Estimates for ideal, clean interfaces

* TmIn₃ (110) (Pm3̄m)/IrGe₄ (101̄1) (P3₁21): ML-predicted r2SCAN+rVV10 interfacial work of separation 1.9 J/m2
* Zr₃Al₃C₅ (0001) (P6₃/mmc)/BaMoO₃ (100) (Pm3̄m): ML-predicted r2SCAN+rVV10 interfacial work of separation 2.7 J/m2
* TiB₂ (0001) (P6/mmm)/HoTe (100) (Fm3̄m): ML-predicted r2SCAN+rVV10 interfacial work of separation 2.6 J/m2
* CuGaS₂ (101) (I4̄2d)/ZrO₂ (210) (Pca2₁): ML-predicted r2SCAN+rVV10 interfacial work of separation 1 J/m2